Surrogate-model predictions

estimated HSE06 run on m-HfO2, Ba–P defect pair (Ba(Hf)–P(O)) finished: E_bind (Ba(Hf)^-2 + P(O)^+3 -> (Ba(Hf)–P(O))^+1, positive means attraction) = 2.91 eV
ML-predicted r2SCAN run on 4H-SiC, N(i) diffusion, doubly positive finished: migration barrier = 2.13 eV
surrogate HSE06 run on monoclinic ZrO2, Nb–Be defect pair (Nb(Zr)–Be(i)) finished: E_bind (neutral pair from neutral constituents, positive means attraction) = 0.41 eV
surrogate r2SCAN run on diamond-cubic Si, C(i) diffusion, doubly negative finished: migration barrier = 0.68 eV
surrogate HSE06 run on wurtzite AlN in P63mc, O on N's site next to Zr on Al's site finished: E_bind (neutral pair from neutral constituents, positive means attraction) = 1.43 eV
ML-HSE06 run on corundum (Al2O3), La–Al defect pair (La(Al)–Al(i)) (remark: shallow levels aren't counted) finished: (+3/+1) charge transition level above the VBM = 5.96 eV
ML-r2SCAN run on diamond-cubic C, Ag(i) diffusion, net charge 0 finished: migration barrier = 0.7 eV
estimated HSE06 run on Ga1 In1 O4 Zn1 in P2/m, no. 10, Re–Be defect pair (Re(In)–Be(i)), an ordered alloy (remark: shallow levels aren't counted) finished: (+6/+5) charge transition level above the VBM = 0.79 eV
estimated HSE06 run on β-Ga2O3, As–In defect pair (As(O)–In(Ga)) finished: E_bind (As(O)^+5 + In(Ga)^0 -> (As(O)–In(Ga))^+5, positive means attraction) = -0.15 eV
surrogate HSE06 run on ZB GaAs, B–Cl defect pair (B(Ga)–Cl(i)) finished: E_bind (E_F at midgap, positive means attraction) = 0.42 eV
ML-estimated HSE06 run on ZB InP, As–F defect pair (As(In)–F(P)) finished: E_bind (neutral pair from neutral constituents, positive means attraction) = 1.53 eV